A fitted model's guesses for possibly hypothetical materials (not first-principles results).

Within ML-r²SCAN with hybrid band edges, amorphous Si0.8Hf0.2O2 on Ge (remark: a learned potential made the glass; this method failed a lab check) is found to have a conduction band offset (barrier for electrons) of 4.2 eV.
Within ML-r²SCAN with hybrid band edges, amorphous Nb0.9Er0.1O2.4 on GaN (remark: a learned potential made the glass; this method failed a lab check; 4f levels left out) is found to have a conduction band offset (barrier for electrons) of 0.8 eV.